Estimated by a model fitted to DFT

At the ML-r²SCAN+rVV10 level, SrTiO$_{3}$ (100) on top of monoclinic Al$_{2}$O$_{3}$ (100) shows a work of separation of 0.82 J/m². According to ML-r²SCAN+rVV10, Ta$_{4}$AlC$_{3}$ (0001) on top of SrGa$_{4}$ (103) has a work of separation of 3.13 J/m². According to ML-r²SCAN+rVV10, P63/mmc MnBi(10-10) on P63cm YInO3(10-10) (remark: this method failed a lab check: work of separation) has a work of separation of 0.86 J/m². At the ML-r²SCAN+rVV10 level, BaZnF$_{4}$ (010) on top of CuGaTe$_{2}$ (110) shows a work of separation of 0.47 J/m². According to ML-r²SCAN+rVV10, Fd-3m PrMg2(110) on Pm-3m NiAl(110) has a work of separation of 2.43 J/m². According to ML-r²SCAN+rVV10, Bi (0001) on top of KLaTe$_{2}$ (0001) (remark: this method failed a lab check: work of separation) has a work of separation of 0.25 J/m². According to ML-r²SCAN+rVV10, Cmcm TiSi2(021) on Cmce BaB2Se6(001) (remark: this method failed a lab check: work of separation) has a work of separation of 0.51 J/m². According to ML-r²SCAN+rVV10, Fd-3m ZrW2(110) on Cmcm ScGe2(021) has a work of separation of 4.05 J/m². At the ML-r²SCAN+rVV10 level, YNi$_{2}$ (111) on top of Cu$_{3}$Au (100) shows a work of separation of 3.45 J/m². At the ML-r²SCAN+rVV10 level, MgIn$_{2}$S$_{4}$ (100) on top of CaO$_{2}$ (001) shows a work of separation of 0.32 J/m². According to ML-r²SCAN+rVV10, TiAl (101) deposited on V$_{2}$C (110) (ζ-Fe2N type) (remark: this method has passed no lab check, and failed one on pairs that react) has a work of separation of 4.02 J/m². According to ML-r²SCAN+rVV10, Nb$_{3}$B$_{4}$ (001) on top of TaAs (001) has a work of separation of 4.27 J/m².